Machine-learning estimates for possibly hypothetical materials

With ML-r2SCAN+rVV10, we obtain for BiCuTe2Se6 (space group R-3) a me* along c of 0.60 mₑ.
With ML-r²SCAN, we obtain for AgAs2O4 (space group Pbcm) a me* along c of 1.18 mₑ.
Calculations on Ca7ZrN6 (space group Ibam) with ML-r²SCAN yield a me* along c of 0.44 mₑ.
With ML-r²SCAN, we obtain for CaCu2O4 (space group Pbcm) a me* along c of 0.85 mₑ.